- monoclinic Ti₄ZnGaN₂ (space group C2/m): ML-DFT-r2SCAN stiffness coefficient c13 98 GPa
- rhombohedral ZnInAsS (space group R3m), Lu replacing Zn: ML-DFT-HSE06 (remark: further charges may be stable) donor level (+1/0) below Ec 0.02 eV
- Ti4NbAl (space group P21/m): ML-DFT-r2SCAN D(EF) 0.85 per eV per atom
- rhombohedral Li₄Hf₇Cr₄Co (space group R3̄c): ML-DFT-r2SCAN transverse elastic wave velocity vt 2.22 km/s